Estimates from a network trained on simulations for known or invented materials:

Compound	Space group	Case	Method	κL at 100 nm grain size [W/(m·K)]
NaMgZn3AgRhF14	P-1, triclinic	at T = 300 K	ML-DFT-r2SCAN	1.8